compound & symmetry & case & functional & remark & acceptor ionization energy (-/0) [eV] \\
\hline
La2Zr2O7 & C2/m & Al on Zr's site & ML-r²SCAN with HSE06 band edges & further charges may be stable & 1.21 \\
antifluorite lithium oxide & - & Ni$_\text{Li}$ & ML-r²SCAN with HSE06 band edges & further charges may be stable & 5.54 \\
ZnSiAsP & Cc & Nb$_\text{Si}$ & ML-DD-RSH-CAM & further charges may be stable & 1.30 \\
ThMg$_6$ZnSb$_2$N$_4$ & P$\bar{1}$ & Th$_\text{N}$ & ML-r²SCAN with HSE06 band edges & further charges may be stable & 0.83 \\
GaAl$_3$Te$_6$ & Pm & Mg$_\text{Ga}$ & ML-r²SCAN+rVV10 with HSE06 band edges & further charges may be stable & 0.22 \\
Sb2O3 & Pccn & Mg on Sb's site & ML-r²SCAN with HSE06 band edges & further charges may be stable & 0.47 \\
LiMg$_4$Sn$_2$H$_{13}$ & P6$_3$/mmc & Sn$_\text{i}$ & ML-hybrid DFT (HSE06) & further charges may be stable & 2.70 \\
InGaAlSb$_3$ & Imm2 & C$_\text{Sb}$ & ML-DD-RSH-CAM & further charges may be stable & 0.00 \\
Sr$_7$Hf(BO$_3$)$_6$ & R$\bar{3}$ & Nb$_\text{Hf}$ & ML-r²SCAN with HSE06 band edges & further charges may be stable & 4.28 \\
Ca$_2$GeSe$_4$ & Fd$\bar{3}$m & Ge$_\text{Se}$ & ML-r²SCAN+rVV10 with HSE06 band edges & further charges may be stable & 1.01 \\
indium vanadate (InVO$_4$) & I4$_1$/amd & P$_\text{O}$ & ML-r²SCAN with HSE06 band edges & further charges may be stable & 3.09 \\
Li$_4$UO$_5$ & I4/m & C$_\text{O}$ & ML-r²SCAN with HSE06 band edges & further charges may be stable & 2.77 \\